Estimated by a model fitted to DFT

Q: What does ML-estimated HSE06 give for the interstitial As atom carrying total charge 0 in Al2O3 [R-3c] (corundum)?
A: The migration barrier is 1.54 eV.

Q: What does estimated HSE06 give for S interstitial carrying total charge 0 in bixbyite Y2O3?
A: The diffusion barrier is 1.46 eV.

Task: estimate the surrogate HSE06 result for I in interstitial configuration with charge +3 in crystalline InGaZnO4, with Ga and Zn ordered in rows.
Answer: migration enthalpy 1.45 eV

Q: What does ML-r2SCAN give for Na migration by the vacancy mechanism in Sc2O3 [Ia-3] (bixbyite, on Sc's site, paired with a vacancy of Sc, charge -5)?
A: The long-range migration barrier is 2.34 eV.

Task: estimate the ML-estimated r2SCAN result for Be substituting Ca and migrating via a Ca vacancy [-2] in CaF2 [Fm-3m] (fluorite-type).
Answer: migration energy 1.34 eV

Task: estimate the estimated r²SCAN result for vanadium hopping between interstitial positions in zinc-blende GaAs [F-43m] (neutral charge state).
Answer: migration barrier 1.14 eV

Q: What does surrogate HSE06 give for Li_Ga–V_Ga pair with charge -5 in GaN (wurtzite)?
A: The migration barrier is 1.99 eV.

Task: estimate the ML-HSE06 result for Ba on interstitial sites in the +2 charge state in GeO2 (α-quartz).
Answer: migration barrier 0.4 eV

Q: What does surrogate r2SCAN give for Ru_i in charge state +2 in BN (zinc-blende)?
A: The rate-limiting migration barrier is 2.96 eV.

Task: estimate the ML-r2SCAN result for Nb_C with a neighbouring V_C with charge 0 in diamond.
Answer: migration barrier 8.81 eV

Q: What does ML-estimated r2SCAN give for Ge(i) in the 0 charge state in TiO2 (rutile)?
A: The long-range migration barrier is 0.89 eV.

Q: What does estimated HSE06 give for K_Si bound to a nearest-neighbour Si vacancy with charge -2 in SiC [F-43m] (3C)?
A: The rate-limiting migration barrier is 4.07 eV.